Machine-learning estimates, not calculations

We ran ML-estimated r2SCAN on the interstitial Ti atom, q = +2 in BeO (wurtzite) and found that its energy barrier for diffusion (excluding formation) is 1.28 eV.
When mobile interstitial Mn in charge state +1 in zinc-blende GaSb is calculated with ML-predicted r2SCAN, the migration barrier is 0.32 eV.
We ran estimated r2SCAN on P(i) with charge -1 in CdTe (zinc-blende) and found that its energy barrier for diffusion (excluding formation) is 0.72 eV.
We ran ML-r2SCAN on Re(Hf) diffusing via V(Hf) in charge state -3 in HfO2 (polar orthorhombic) and found that its migration enthalpy is 3.02 eV.
We ran surrogate r2SCAN on the interstitial Zn atom, q = +2 in Si3N4 (P63/m) (β-phase) and found that its migration barrier is 0.03 eV.
We ran ML-estimated r2SCAN on Fe_Si with a neighbouring V_Si in orthorhombic NiSi and found that its hopping barrier for long-range diffusion is 1.76 eV.
We ran ML-r2SCAN on vacancy-assisted Fe on C sites (with V_C) in the 0 charge state in diamond and found that its migration energy is 8.1 eV.
When migration of the vanadium interstitial in zinc-blende ZnTe (q=+2) is calculated with ML-r²SCAN, the migration barrier is 1.25 eV.
When calcium migration by the interstitial mechanism in SiC (F-43m) (3C, charge +2) is calculated with ML-r2SCAN, the migration barrier is 2.27 eV.
We ran ML-estimated HSE06 on the -1 state of H(i) in GeO2 (P3121) (α-quartz) and found that its migration barrier is 0.63 eV.
We ran estimated HSE06 on mobile interstitial Sn carrying total charge 0 in ZnSe (zinc-blende) and found that its migration enthalpy is 0.72 eV.
We ran ML-HSE06 on As interstitial in charge state +3 in bixbyite Sc2O3 and found that its migration barrier is 1.9 eV.
We ran estimated r2SCAN on Ge migration by the vacancy mechanism in ZrO2 (P42/nmc) (tetragonal, on Zr's site, paired with a vacancy of Zr, charge -4) and found that its migration enthalpy is 2.83 eV.
We ran ML-estimated HSE06 on Ru in interstitial configuration in the +4 charge state in ZnO (wurtzite) and found that its activation energy for migration is 1.63 eV.
When F(As) diffusing via V(As) [+3] in zinc-blende AlAs is calculated with ML-r2SCAN, the kinetic barrier to long-range diffusion is 2.29 eV.
We ran ML-predicted r2SCAN on In on Si moving with a neighbouring V_Si [+1] in Si (Fd-3m) (diamond-cubic) and found that its rate-limiting migration barrier is 2.1 eV.
When interstitially diffusing Pd in the 0 charge state in CaF2 (Fm-3m) (fluorite-type) is calculated with ML-HSE06, the diffusion barrier is 1.05 eV.
When Mo on interstitial sites, q = +1 in α-Al2O3 is calculated with surrogate r2SCAN, the hopping barrier for long-range diffusion is 2.99 eV.
When vanadium hopping between interstitial positions in ordered zinc blende SiGe (neutral charge state) is calculated with ML-HSE06, the migration barrier is 1.47 eV.
When Pt atom at an interstitial site [+2] in YF3 (orthorhombic) is calculated with surrogate r2SCAN, the rate-limiting migration barrier is 1.96 eV.
When Zr atom at an interstitial site with charge +3 in wurtzite GaN is calculated with ML-HSE06, the energy barrier for diffusion (excluding formation) is 1.72 eV.
When vacancy-assisted Lu on Mg sites (with V_Mg) carrying total charge -1 in MgO (rock-salt) is calculated with ML-r2SCAN, the migration barrier is 3.06 eV.
When the interstitial Ta atom in the +1 charge state in β-Ga2O3 is calculated with ML-estimated HSE06, the kinetic barrier to long-range diffusion is 1.33 eV.
We ran estimated r2SCAN on P(i) in charge state -1 in WS2 (P63/mmc) (bulk 2H) and found that its energy barrier for diffusion (excluding formation) is 1.02 eV.